| Crystal | Method | Remark | W_sep [J/m2] |
|---|---|---|---|
| cubic AgCl(100)/tetragonal Ga2AsP(001) [zincblende (100)] interface | ML-r2SCAN+rVV10 | this method failed a lab check | 1.0 |
| cubic CdSe(110)/orthorhombic SrV2O6(101) interface, fit 2 | ML-r2SCAN+rVV10 | this method failed a lab check | 0.4 |
| Pm-3m LiTl(110) on P63/mcm Ti5Si3(10-10) | ML-r2SCAN+rVV10 | this method failed a lab check | 2.3 |
| rhombohedral Pt2Te3(0001)/polar orthorhombic ZrO2(100) interface | ML-r2SCAN+rVV10 | this method failed a lab check | 0.4 |
| orthorhombic inverse perovskite Sr3SiO(010)/In3B(100) (Pm-3n) interface | ML-r2SCAN+rVV10 | this method failed a lab check | 1.3 |
| rutile-type IrO2(110)/orthorhombic HfSi2(010) interface | ML-r2SCAN+rVV10 | this method failed a lab check | 4.4 |
| rhombohedral LiNbO3(11-20)/scheelite HfGeO4(001) interface | ML-r2SCAN+rVV10 | this method failed a lab check | 2.3 |
| I-43d Bi4Si3O12(110) on P2/c ScNbO4(010) | ML-r2SCAN+rVV10 | this method failed a lab check | 0.8 |
| 3C-Ag(111)/monoclinic Ca3V2O8(100) interface | ML-r2SCAN+rVV10 | this method failed a lab check | 0.6 |
| tetragonal Ba2HfS4(001)/cubic ScSe(100) interface | ML-r2SCAN+rVV10 | this method failed a lab check | 0.7 |
| cubic Fe(110)/pyroxene-type BiGaO3(001) interface | ML-r2SCAN+rVV10 | this method failed a lab check | 1.8 |
| 413 MAX phase AlTi4N3(0001)/cubic CdSe(110) interface | ML-r2SCAN+rVV10 | this method failed a lab check | 2.6 |
| cubic BaS(100)/tetragonal Sr2ZnN2(001) interface | ML-r2SCAN+rVV10 | this method failed a lab check | 0.6 |
| Fm-3m Ir(111) on R-3m RbLaS2(10-14) | ML-r2SCAN+rVV10 | this method failed a lab check | 1.4 |
| hexagonal NbB2(11-20)/cubic LuMg(100) interface | ML-r2SCAN+rVV10 | this method failed a lab check | 4.1 |
| P4/mmm NbRu(101) on Fm-3m Al(100) | ML-r2SCAN+rVV10 | this method failed a lab check | 3.8 |